Crystal	Space group	Case	Functional	Remark	Result
HfZr2InN	P4/mmm, No. 123	-	ML-r2SCAN	-	shear modulus 52 GPa
Rh2Si contact to GaP(110)	-	-	ML-r2SCAN	-	interface energy 0.79 J/m²
CdMoTeO6 bilayer	-	-	ML-r2SCAN+rVV10	this method failed a lab check	work of separation 0.554 J/m²
InAs/GaAs0.25Sb0.75 on In0.875Al0.125As(110)	-	-	ML-HSE06 + SOC	this method failed a lab check	hole barrier from the first layer into the second -0.48 eV
Ti12Ga3Co5Ni	P21/c, No. 14	-	ML-r2SCAN+rVV10	-	shear modulus 68 GPa
ordered InSb0.25P0.75	P-43m, No. 215	-	ML-r2SCAN	-	electronic permittivity 11.5
BaZn(CO3)F2	P63/m, No. 176	point defect O_F	ML-r2SCAN with HSE06 band edges	further charges may be stable	transition level above valence band (+1/0) 0.95 eV
AuTa2Se6	C2/m, No. 12	-	ML-r2SCAN+rVV10	-	formation energy -0.65 eV per atom